Surrogate-model predictions

crystalline InGaZnO4, with Ga and Zn ordered in rows, vacancy on the In sublattice immediately neighbouring a single Si atom replacing Ga by surrogate HSE06 => fixed-charge binding energy (q = +2) 0.29 eV